Estimates, from a fitted model

For each compound: ML-estimated volume per atom [Å³ per atom]; ML-estimated volume modulus [GPa]; ML-estimated ΔH_f [eV/atom]
Sr4BiSbO8 = 15.60 110 -2.5
EuI6Li6N4 = 24.2 19 -0.9
CuHf4HgN4S4 = 16.00 130 -1.4
Br6FeK3Na = 30.8 17 -1.6
O6SiSnSr2 = 12.07 170 -3.0
Ag22Zr = 17.31 100 -0.01
O17Rb2Zr8 = 13.75 140 -3.6
SnTe4CuCr (Fd-3m) = 27.3 44 -0.28
CuPRbS3 = 24.0 25 -0.76
H7NNiO8P2 = 9.06 37 -1.5
ErIrSn2 = 21.5 110 -0.72
Ba4Cl4F6Ni2Te = 20.7 45 -2.9
monoclinic Ge2O6RbSc (C2/c) = 14.32 80 -2.5
CNi6Zr10 = 17.42 130 -0.49
monoclinic AsNNa4O3Pd5Ti (P21/c) = 14.80 80 -1.1
NbO5V = 15.02 80 -2.6
As3BeKS9 = 24.2 17 -0.43
C6Br2F3 = 15.90 10 -0.38
Al2Ge4Pr2Se = 22.2 74 -0.80
monoclinic Ba19In9O9 (C2/m) = 31.5 35 -1.6
ZrK = 43.4 13 0.17
CaCuLu2O5 = 12.33 140 -3.1
BaNa4Sb6Sr4Zn2 = 30.9 32 -0.8
KPb3 = 32.4 25 -0.22